Estimates, from a fitted model

Columns: ML-estimated Young's modulus [GPa]; ML-estimated enthalpy of formation [eV/atom]
Fe2Al | 194 -0.21
ErBrO | 67 -3.28
Ba0.42Ni4Se10.5Sn1.5 | 66 -0.44
Hf0.31Zr0.69Mn2 | 196 -0.24
YB2Ir2Tb | 149 -0.77
Nb0.8Hf0.2C0.87 | 427 -0.78
Cu2Ga0.27Ge0.73Se3 | 63 -0.34
Pt3In4 | 129 -0.56
Ba0.42Ni4Sb9.7Sn2.3 | 105 -0.25
I4ZrC4N | 17.8 -0.07
Sc2Ge2O7 [C2/m] | 179 -2.87
Mo0.94W0.06C | 563 -0.22
TbMg6Sn6 | 63 -0.33
CrN0.776P0.194 | 367 -0.68
Pr9Ni6BS6N10 | 143 -1.36
Ti0.6W0.4C | 521 -0.69